Neural-network predictions for known or invented materials (not simulated directly)

ML-r2SCAN predicts that Fe3Ca on amorphous SiO2 (remark: a learned potential made the glass; this method failed a lab check) has an EWF of 3.1 eV.
ML-r2SCAN predicts that Tc<sub>3</sub>Si deposited on amorphous alumina (remark: a learned potential made the glass; this method failed a lab check) has an EWF of 4.2 eV.
ML-r2SCAN predicts that crystalline zirconium carbide deposited on amorphous hafnium silicate, interfacial oxygen 7 nm⁻² (remark: a learned potential made the glass; this method failed a lab check) has an EWF of 4.0 eV.
ML-r2SCAN gives crystalline W<sub>3</sub>MoN<sub>4</sub> deposited on amorphous alumina, interfacial oxygen 7 nm⁻² (remark: a learned potential made the glass; this method failed a lab check) an EWF of 5.8 eV.
ML-r2SCAN gives La<sub>3</sub>W deposited on amorphous hafnium oxide (remark: a learned potential made the glass; this method failed a lab check) an EWF of 3.3 eV.
ML-r2SCAN gives largely disordered Os<sub>3</sub>Hf deposited on amorphous hafnium oxide, interfacial oxygen 7 nm⁻² (remark: a learned potential made the glass; this method failed a lab check) an EWF of 4.6 eV.
ML-r2SCAN predicts that MoTi deposited on amorphous alumina (remark: a learned potential made the glass; this method failed a lab check) has an EWF of 3.8 eV.
ML-r2SCAN gives crystalline CuMo deposited on amorphous alumina (remark: a learned potential made the glass; this method failed a lab check) an EWF of 4.2 eV.
ML-r2SCAN gives V<sub>3</sub>Mo deposited on amorphous hafnium silicate (remark: a learned potential made the glass; this method failed a lab check) an EWF of 4.1 eV.
ML-r2SCAN gives crystalline IrZn deposited on amorphous alumina (remark: a learned potential made the glass; this method failed a lab check) an EWF of 4.8 eV.
ML-r2SCAN predicts that largely disordered zinc deposited on amorphous hafnium oxide, interfacial oxygen 7 nm⁻² (remark: a learned potential made the glass; this method failed a lab check) has an EWF of 4.3 eV.
ML-r2SCAN gives largely disordered Al<sub>3</sub>Ir deposited on amorphous zirconia (remark: a learned potential made the glass; this method failed a lab check) an EWF of 3.6 eV.
ML-r2SCAN predicts that crystalline IrPd deposited on amorphous alumina (remark: a learned potential made the glass; this method failed a lab check) has an EWF of 5.3 eV.
ML-r2SCAN predicts that crystalline Mo<sub>3</sub>Mg deposited on amorphous alumina, interfacial oxygen 2 nm⁻² (remark: a learned potential made the glass; this method failed a lab check) has an EWF of 4.0 eV.
ML-r2SCAN gives GaW deposited on amorphous zirconia (remark: a learned potential made the glass; this method failed a lab check) an EWF of 4.0 eV.
ML-r2SCAN predicts that crystalline Zr<sub>3</sub>Nb deposited on amorphous silica (remark: a learned potential made the glass; this method failed a lab check) has an EWF of 3.7 eV.